Q: What does ML-HSE06 give for N on O's site in Ra2HfO4 (I4/mmm) (remark: further charges may be stable)?
A: The (0/+) CTL above the VBM is 1.23 eV.

Q: What does ML-r²SCAN with HSE06 band edges give for a vacant Co site in Co2CaGeO6 (No. 12) (remark: further charges may be stable)?
A: The (0/+) CTL above the VBM is 1.05 eV.